{"formula": "AuPb3 on AlGaSb2(110)", "xc": "ML-r2SCAN with HSE06 band edges", "remark": "this method failed a lab check", "n-type Schottky barrier [eV]": 0.61}
{"formula": "HfOs on SiGe(001)", "xc": "ML-r2SCAN with HSE06 band edges", "remark": "this method failed a lab check", "n-type Schottky barrier [eV]": 0.50}
{"formula": "TiSe contact on ZnS(001)", "xc": "ML-r2SCAN with HSE06 band edges", "remark": "this method failed a lab check", "n-type Schottky barrier [eV]": 1.18}
{"formula": "LaIr2 contact on AlGaN2(000-1)", "xc": "ML-r2SCAN with HSE06 band edges", "remark": "this method failed a lab check", "n-type Schottky barrier [eV]": 2.43}
{"formula": "HfGe contact on O-terminated diamond(111)", "xc": "ML-r2SCAN with HSE06 band edges", "remark": "this method failed a lab check", "n-type Schottky barrier [eV]": 3.40}
{"formula": "TaIr on AlGaSb2(110)", "xc": "ML-r2SCAN with HSE06 band edges", "remark": "this method failed a lab check", "n-type Schottky barrier [eV]": 0.41}
{"formula": "LaIr5 on AlAs(001)", "xc": "ML-r2SCAN with HSE06 band edges", "remark": "this method failed a lab check", "n-type Schottky barrier [eV]": 0.71}
{"formula": "TaS2 contact on ZnO(10-10)", "xc": "ML-r2SCAN with HSE06 band edges", "remark": "this method failed a lab check", "n-type Schottky barrier [eV]": 0.33}
{"formula": "ScIr contact on GaN(10-10)", "xc": "ML-r2SCAN with HSE06 band edges", "remark": "this method failed a lab check", "n-type Schottky barrier [eV]": 0.65}
{"formula": "TiSb contact on CdS(000-1)", "xc": "ML-r2SCAN with HSE06 band edges", "remark": "this method failed a lab check", "n-type Schottky barrier [eV]": 0.18}
{"formula": "Hf5Si3 on InP(110)", "xc": "ML-r2SCAN with HSE06 band edges", "remark": "this method failed a lab check", "n-type Schottky barrier [eV]": 0.32}
{"formula": "Dy contact on β-Ga2O3(100)", "xc": "ML-r2SCAN with HSE06 band edges", "remark": "this method failed a lab check; 4f levels left out", "n-type Schottky barrier [eV]": 0.06}
{"formula": "GdSi contact on 4H-SiC(000-1)", "xc": "ML-r2SCAN with HSE06 band edges", "remark": "this method failed a lab check; 4f levels left out", "n-type Schottky barrier [eV]": 2.33}
{"formula": "ScRh3 contact on GaN(000-1)", "xc": "ML-r2SCAN with HSE06 band edges", "remark": "this method failed a lab check", "n-type Schottky barrier [eV]": 0.17}
{"formula": "Pd2Ge contact on SiGe(100)", "xc": "ML-r2SCAN with HSE06 band edges", "remark": "this method failed a lab check", "n-type Schottky barrier [eV]": 0.76}
{"formula": "YCu2 contact on Si(110)", "xc": "ML-r2SCAN with HSE06 band edges", "remark": "this method failed a lab check", "n-type Schottky barrier [eV]": 0.40}